Estimates, from a fitted model

Columns: ML-estimated lattice parameter [angstroms]; ML-estimated Debye temperature [K]
gadolinium lanthanum tin germanide Gd₀.₁₂La₁.₈₈SnGe₂ (P4/mbm) is 9.15, 240
erbium nickel germanide ErNi₆Ge₆ (P6/mmm) is 5.882, 395
cesium cobalt nickel fluoride CsCoNiF₆ (Fd3̄m) is 10.17, 281
Tb3.56CoMg1.44 (F-43m) is 13.77, 199
intermetallic PdCd₃ (Pm3̄m) is 3.991, 207
LiBrO₂ (P4₂/ncm) is 4.908, 239
CsMg14Ge18O40 (P-6m2) is 6.219, 488
Ta0.7695Ga0.0405CoSb (F-43m) is 6.93, 320
K₀.₄Na₀.₆NbWO₆ (Fd3̄m) is 8.82, 366
(NH₄)₂IrF₆ (Fm3̄m) is 6.63, 324
intermetallic HoIrAg (F4̄3m) is 7.47, 223
intermetallic Sr₀.₄Zr₀.₆AlNi₂ (Fm3̄m) is 7.32, 334
Pr₄SiOs₀.₃Fe₀.₇ (F4̄3m) is 12.74, 197
TcF₄ (technetium(IV) fluoride) (I4̄3m) is 5.920, 280
Fe1.044Ni1.95Ge0.0006Si0.0054 (I41/amd) is 3.505, 450
NaCoFeF6 (P42/mnm) is 6.297, 386
intermetallic Ce₃Ga (Pm3̄m) is 5.143, 166
MgNiSi2O6 (R-3) is 6.147, 757
Yb2O2SnN2 (P-3m1) is 4.684, 380
LiC10 (Im-3) is 4.818, 823
Cu0.05Au0.95 (Fm-3m) is 5.573, 169
AgGdSi2 (P4/nmm) is 4.697, 344
sodium strontium vanadium oxide NaSr₄V₃O₁₂ (I4̄2d) is 7.88, 405
Gd4CoMg (F-43m) is 13.40, 189